Estimated by a model fitted to DFT

monoclinic HfO2 (P21/c), H_i interstitial beside Mn at a Hf site | ML-estimated HSE06 (remark: shallow levels aren't counted) | transition level for -1/-2 relative to the VBM 4.47 eV